Estimates from a network trained on simulations for possibly hypothetical materials:

[ML-DFT (r2SCAN)] Dy2Pt3Sn3 (space group Cmmm): resistivity at 300 K = 34 μΩ cm
[ML-DFT (r2SCAN)] FrLi3Te2 (space group I4/m): mean electron mass = 0.3 electron masses